Estimated by a model fitted to DFT

{"compound": "NbGe2(10-10) grown on Cr3C(010)", "method": "ML-predicted r2SCAN+rVV10", "work of separation [J/m^2]": 4.53}
{"compound": "P-31m Ta2N(10-10) on P4/mmm PdHg(110)", "method": "ML-predicted r2SCAN+rVV10", "work of separation [J/m^2]": 2.72}
{"compound": "HfN(100) grown on InTe(111)", "method": "ML-predicted r2SCAN+rVV10", "work of separation [J/m^2]": 1.43}
{"compound": "Fm-3m HfB12(100) on Pbcm TlF(100)", "method": "ML-predicted r2SCAN+rVV10", "remark": "this method failed a lab check: work of separation", "work of separation [J/m^2]": 0.62}
{"compound": "NiSb(10-11) grown on BaB2O4(11-20)", "method": "ML-predicted r2SCAN+rVV10", "remark": "this method failed a lab check: work of separation", "work of separation [J/m^2]": 0.9}
{"compound": "Pnnm Zr2Se(100) on Cc Cu2GeS3(010)", "method": "ML-predicted r2SCAN+rVV10", "remark": "this method failed a lab check: work of separation", "work of separation [J/m^2]": 1.86}
{"compound": "CoSi2(111) grown on AgAlS2(110)", "method": "ML-predicted r2SCAN+rVV10", "remark": "this method failed a lab check: work of separation", "work of separation [J/m^2]": 1.08}
{"compound": "CrB(010) grown on Gd2BiO2(001)", "method": "ML-predicted r2SCAN+rVV10", "work of separation [J/m^2]": 2.82}
{"compound": "Ta2Se(001) grown on RbTmO2(10-11)", "method": "ML-predicted r2SCAN+rVV10", "remark": "this method failed a lab check: work of separation", "work of separation [J/m^2]": 0.29}
{"compound": "Li3PO4(101) grown on MgGeAs2(100)", "method": "ML-predicted r2SCAN+rVV10", "work of separation [J/m^2]": 0.78}
{"compound": "VH2(111) grown on Ca3VN3(010)", "method": "ML-predicted r2SCAN+rVV10", "remark": "this method failed a lab check: work of separation", "work of separation [J/m^2]": 0.97}
{"compound": "Fd-3m MgCu2(111) on Immm CsS(010)", "method": "ML-predicted r2SCAN+rVV10", "remark": "this method failed a lab check: work of separation", "work of separation [J/m^2]": 0.93}
{"compound": "NbB(001) grown on HfSiO4(101)", "method": "ML-predicted r2SCAN+rVV10", "remark": "this method failed a lab check: work of separation", "work of separation [J/m^2]": 1.95}
{"compound": "BaO2H2(001) grown on AgAuF4(112)", "method": "ML-predicted r2SCAN+rVV10", "work of separation [J/m^2]": 0.87}
{"compound": "P-31c Ti3O(0001) on P41212 SiO2(101)", "method": "ML-predicted r2SCAN+rVV10", "remark": "this method failed a lab check: work of separation", "work of separation [J/m^2]": 3.43}
{"compound": "LaSe(100) grown on KCuO2(010)", "method": "ML-predicted r2SCAN+rVV10", "remark": "this method failed a lab check: work of separation", "work of separation [J/m^2]": 2.47}
{"compound": "Zr3Ge(100) grown on SrO(100)", "method": "ML-predicted r2SCAN+rVV10", "remark": "this method failed a lab check: work of separation", "work of separation [J/m^2]": 1.38}
{"compound": "SrRuO3(100) grown on WS2(0001)", "method": "ML-predicted r2SCAN+rVV10", "remark": "this method failed a lab check: work of separation", "work of separation [J/m^2]": 0.8}
{"compound": "ferroelectric orthorhombic HfO2(100) grown on TeO3(01-12)", "method": "ML-predicted r2SCAN+rVV10", "work of separation [J/m^2]": 2.75}
{"compound": "Pmn21 Ag3AsS4(110) on P21/c Ba3P14(010)", "method": "ML-predicted r2SCAN+rVV10", "work of separation [J/m^2]": 0.67}
{"compound": "TiW(110) [bcc (110)] grown on YbSi2(10-11)", "method": "ML-predicted r2SCAN+rVV10", "work of separation [J/m^2]": 3.13}
{"compound": "Cd2GeAs4(001) grown on ferroelectric orthorhombic ZrO2(100)", "method": "ML-predicted r2SCAN+rVV10", "work of separation [J/m^2]": 0.65}
{"compound": "Pm-3m SrTl(110) on I41/amd Sn(100)", "method": "ML-predicted r2SCAN+rVV10", "work of separation [J/m^2]": 1.32}
{"compound": "Re(0001) grown on trigonal La2O3(01-11)", "method": "ML-predicted r2SCAN+rVV10", "remark": "this method failed a lab check: work of separation", "work of separation [J/m^2]": 1.36}